Approximate values from a learned model for materials that may not exist.

ML-r2SCAN and r2SCAN+rVV10 run on C2TeO2 (space group C2/m) finished: electronic permittivity = 4.3
ML-r²SCAN run on AlN(0001) contacted by VNi₃ finished: interface energy = 2.5 J/m²
ML-r2SCAN+U run on YBa2FeO5 (space group C2/c), (51-1) surface finished: ionization potential = 3.8 eV
ML-r²SCAN run on (001)-oriented CoFe₂S₄ surface (space group Imma) finished: work function = 5.7 eV
ML-r²SCAN run on TiGa8C7 (space group R-3m), Ga and Ti on each other's sites, charge: 0 finished: energy to exchange two nearby atoms = 2.0 eV
an ML model of a dielectric-dependent hybrid + SOC run on β-(AlₓIn₁₋ₓ)₂O₃ (x = 0.75)/β-(AlₓGa₁₋ₓ)₂O₃ (x = 0.75) heterostructure, (010) orientation, at the in-plane lattice constant of β-Al₀.₅Ga₁.₅O₃ (remark: this method failed a lab check) finished: hole barrier from the first layer into the second = -0.1 eV
ML-r²SCAN run on Cr₂Cu₃RhZn₅ (space group P-6) finished: plasma frequency = 3.5 eV
ML-r2SCAN+rVV10 run on CaN₂O₁₀SSn (space group P2/m) finished: estimated band gap = 3.7 eV
ML-r²SCAN run on ZnTiO3 (space group R3c) finished: estimated band gap = 3.3 eV
ML-r²SCAN run on Mg4ScHf3N8 (space group R-3m) finished: energy of formation = -1.6 eV per atom
ML-r²SCAN run on As₂CaCuO₇ (space group Ibam) finished: mean electron mass = 13 electron masses
ML-r²SCAN run on CaMg₄S₅ (space group C2/m) finished: electronic permittivity = 4.9